Estimates for ideal, clean interfaces

TiTe2(0001) (P-3m1)/MgAu(100) (Pm-3m) interface by surrogate r2SCAN+rVV10 => work of separation 1.24 J/m²
Zr3Si(110) (P42/n)/Nb3Sn(100) (Pm-3n) interface by surrogate r2SCAN+rVV10 => work of separation 3.82 J/m²